Predictions of a model fitted to DFT for real and hypothetical materials (not simulated directly):

Formula  Symmetry  Case  Method  Remark  Result
KNi2GeB22  Cmce  -  ML-DFT (r2SCAN)  -  direction-averaged coefficient of linear thermal expansion (CLTE) at room temperature 4.8 ppm/°C
amorphous Zr0.49La0.31Al0.2O1.745  -  -  ML-r2SCAN+rVV10  a learned potential made the glass  per-atom formation energy -3.64 eV per atom
Ag host with Sb solute at T = 750 K  -  -  ML-DFT (r2SCAN)  -  grain-boundary segregation free energy ΔG_seg -0.15 eV
4H-SiC (000-1)/Nb3Te interface  -  -  ML-r2SCAN with HSE06 band edges  this method failed a lab check  electron barrier height 1.43 eV
Sm2W2O7  I41/a  -  ML-r2SCAN+U and HSE06  -  ε_∞ 5.80
C10H15N3O2  P2/c  -  ML-r2SCAN+rVV10  -  conduction-band effective mass 5.4 m_e
Pb3O2Se  Cmcm  (041)-oriented surface  ML-DFT (r2SCAN)  -  ionization potential (IP) 4.43 eV
Ti2S  P-31m  -  ML-DFT (r2SCAN)  -  room-temperature resistivity 75 uOhm cm
Cr3Cd2Fe2P3Rh15  P4/mmm  -  ML-PBEsol with spin–orbit coupling  -  room-temperature resistivity 41.3 uOhm cm
Ba7LaMnNb15O48  P1  point defect V_O⁰, O-rich  ML-DFT (r2SCAN)  -  formation energy E_f 2.48 eV
SnH2S  P-3m1  temperature: 300  ML-r2SCAN+rVV10  -  isotopically pure average lattice thermal conductivity at room temperature (r2SCAN, BTE) 4.7 W/(m·K)
Ba12Sr2GePt6Rh  P-4m2  (113)-oriented surface  ML-r2SCAN+rVV10  -  surface formation energy 0.51 J/m²
amorphous Si0.08As0.13S0.79  -  -  ML-hybrid DFT (HSE06)  a learned potential made the glass  predicted E_g (without band tails) 3.11 eV
InGaSb (In fraction 0.5625)/InAlSb (In fraction 0.1875) heterostructure on GaSb(110)  -  -  ML-HSE06 with spin–orbit coupling  this method failed a lab check  ΔE_v (first layer relative to the second layer) 0.47 eV
Ru16Ge7Si9  R3  -  ML-DFT (r2SCAN)  -  effective mass (holes) 0.79 m_e
W3SiRu2  I-4m2  (001)-oriented surface  ML-DFT (r2SCAN)  -  work function φ 4.55 eV
Fe3Ni3In2N2  R-3m  (10-10)-oriented surface  ML-RPBE  -  O adsorption energy (RPBE) 0.34 eV
Ni0.77Zr0.12B0.11 glass  -  -  ML-DFT (r2SCAN)  a learned potential made the glass; the modulus is about 15% above a fully relaxed glass's  modulus of elasticity 124 GPa
YTa2HgB3O12  Cc  -  ML-hybrid DFT (HSE06)  -  predicted VBM–CBM gap 4.17 eV
amorphous Si66Al34 oxynitride with 65% N  -  -  ML-r2SCAN with HSE06's shift  a learned potential made the glass; this method failed a lab check  predicted optical gap E_opt from Tauc extrapolation 4.90 eV
Cs2Se3 (110) (Cmc21)/GaN (10-10) (P63mc)  -  -  ML-r2SCAN+rVV10 with HSE06 band edges  -  ΔE_v (film relative to the substrate) 0.88 eV
Ni6Ge5  C2/m  -  ML-DFT (r2SCAN)  -  ω_p 3.48 eV
amorphous Si0.8Al0.13P0.07O1.97  -  -  ML-DFT (r2SCAN)  a learned potential made the glass  zero-frequency dielectric constant 4.05
MnCoP4O13  C2  at 300 K  ML-r2SCAN+U  -  monoisotopic lattice thermal conductivity 1.80 W/(m·K)
ScPt2Si  Fm-3m  (331)-oriented surface  ML-DFT (r2SCAN)  -  work function φ 4.11 eV
a-SiO2 with a PtSi3 overlayer  -  -  ML-DFT (r2SCAN)  a learned potential made the glass; this method failed a lab check  eWF 4.22 eV
Co2FeIn  Fm-3m  (331) surface  ML-DFT (r2SCAN)  -  work function φ 4.30 eV
fresnoite (Ba2TiSi2O8)  -  point defect H_i  ML-hybrid DFT (HSE06)  further charges may be stable  ε(-/0) − E_v 4.89 eV
amorphous Ge0.12As0.11Se0.77  -  -  ML-r2SCAN+rVV10  a learned potential made the glass  modulus of elasticity 13.0 GPa
Cs2MoC2O4S5  Pna21  Mo and S on each other's sites, charge: 0  ML-DFT (r2SCAN)  -  energy cost of swapping two nearby atoms 5.99 eV
amorphous Ti0.5Ta0.27Ge0.23O2.135  -  -  ML-r2SCAN+rVV10  a learned potential made the glass  modulus of elasticity 92 GPa
amorphous Si0.5Sc0.22Al0.2Ti0.08O1.79  -  -  an ML model of a learned potential  -  mass per unit volume 2.66 g/cc